Estimated by a model fitted to DFT

ML-r2SCAN run on SiO2 (space group P3221), Au_i with charge 0, α-quartz finished: migration barrier = 0.31 eV
surrogate HSE06 run on α-Al2O3 (space group R-3c), complex of Hf in place of one Al atom and interstitial Li (remark: shallow levels aren't counted) finished: distance of the +1/0 level below the conduction band = 1.94 eV
ML-predicted HSE06 run on beta-Si3N4, complex of the As_Si substitutional defect and Al substituting for Si at nearest-neighbour separation finished: binding energy (positive if they attract) (Al_Si(-1) + As_Si(-3) → Al_Si–As_Si(-4)) = -1.4 eV
surrogate HSE06 run on silicon, interstitial C next to interstitial Mn (remark: shallow levels aren't counted) finished: E(+1/0) − E_VBM = 0.84 eV
ML-predicted HSE06 run on wurtzite AlN, C on N's site next to interstitial O finished: binding energy associated with C_N(+1) + O_i(0) → C_N–O_i(+1) = 2.01 eV
estimated HSE06 run on monoclinic ZrO2 (space group P21/c), niobium substituting for zirconium beside niobium on the zirconium site finished: fixed-charge binding energy for Nb_Zr(-1) + Nb_Zr(-1) → Nb_Zr–Nb_Zr(-2) = -0.1 eV
ML-HSE06 run on bixbyite In2O3, substitutional Te on the O site paired with a single Be atom replacing In at nearest-neighbour distance (remark: shallow levels aren't counted) finished: transition level above valence band (+5/+3) = 1.11 eV
surrogate r2SCAN run on ZnO (space group P63mc), migration of interstitial molybdenum, wurtzite, charge +1 finished: migration barrier = 0.88 eV
estimated HSE06 run on 4H-SiC (space group P63mc), C on Si's site next to interstitial Cu (remark: shallow levels aren't counted) finished: distance of the 0/-1 level below the conduction band = 0.43 eV
ML-HSE06 run on Hf0.5Zr0.5O2 in hafnia's polar orthorhombic form, with Hf and Zr in alternate (001) planes, 1NN complex of Sr substituting for Hf with the Na_i defect (remark: shallow levels aren't counted) finished: transition level above valence band (-1/-3) = 5.45 eV
ML-estimated r2SCAN run on HfO2 (space group P21/c), Fe on Hf moving with a neighbouring V_Hf with charge 0, monoclinic finished: energy barrier for diffusion (excluding formation) = 3.25 eV
ML-predicted HSE06 run on wurtzite GaN, Cu_Ga-P_Ga complex finished: binding energy of the complex formed via Cu_Ga(-2) + P_Ga(+2) → Cu_Ga–P_Ga(0) = 1.97 eV
ML-predicted HSE06 run on Y3Al5O12 (space group Ia-3d), interstitial In atom carrying total charge +3, garnet finished: hopping barrier for long-range diffusion = 0.94 eV
ML-HSE06 run on ZrSiO4 (space group I41/amd), nearest-neighbor pair of a tin atom occupying a silicon site and substitutional niobium on the zirconium sublattice finished: pair binding energy at total charge -3 = 0.01 eV
ML-estimated r2SCAN run on ZnSe (space group F-43m), migration of interstitial Ta, zinc-blende, charge +2 finished: activation energy for migration = 1.25 eV
estimated HSE06 run on h-BN (space group P63/mmc), Ga on the B site next to a Li interstitial (remark: shallow levels aren't counted) finished: transition level above valence band (+1/-1) = 3.68 eV
ML-HSE06 run on β-Ga2O3, interstitial P atoms in the +1 charge state finished: activation energy for migration = 1 eV
estimated r2SCAN run on diamond, +2 state of Be_i finished: migration barrier = 1.3 eV
ML-HSE06 run on hexagonal La2O3, Y on La's site next to interstitial Cu finished: binding energy for Y_La(0) + Cu_i(+3) → Y_La–Cu_i(+3) = 0.38 eV
estimated HSE06 run on crystalline InGaZnO4, with Ga and Zn ordered in rows, nearest-neighbour configuration of a single Ge atom replacing In and the Be-on-Ga substitution (remark: shallow levels aren't counted) finished: +1/0 ionization level above the VBM = 0.51 eV